Surrogate-model predictions for materials that may not exist:

At the ML-r²SCAN level, YFe₆Te₆ (Immm, No. 71) shows a bulk over shear modulus of 1.8. At the ML-r²SCAN level, LaZr₂Sn (Cmcm, No. 63) shows a bulk over shear modulus of 1.8. At the ML-r²SCAN level, RhAg8 (I4/mmm) shows a bulk over shear modulus of 3.4. At the ML-r²SCAN level, SrPa₄Cu₂S₁₂ (Pnma, No. 62) shows a bulk over shear modulus of 2.2. At the ML-r²SCAN level, NiZn₈Ga₂ (C2/m, No. 12) shows a bulk over shear modulus of 2.8. At the ML-r²SCAN level, MgIr₂Rh₉ (P4/mmm, No. 123) shows a bulk over shear modulus of 1.8. According to ML-r2SCAN+rVV10, CaFeC (P4/nmm, No. 129) has a bulk over shear modulus of 1.7. At the ML-r²SCAN level, Cu₆Zn₃Sn₃Se₄Te₈ (Cm, No. 8) shows a bulk over shear modulus of 2.3. At the ML-r²SCAN level, Ge₅Co₄ (I4/mmm, No. 139) shows a bulk over shear modulus of 2.1. According to ML-r2SCAN+rVV10, CdSnGe (I-42m) has a bulk over shear modulus of 3.0. According to ML-r²SCAN, Pt7GeBi2P2 (R-3) has a bulk over shear modulus of 3.6. At the ML-r²SCAN level, Sr₃GeSi (Cmcm, No. 63) shows a bulk over shear modulus of 1.5.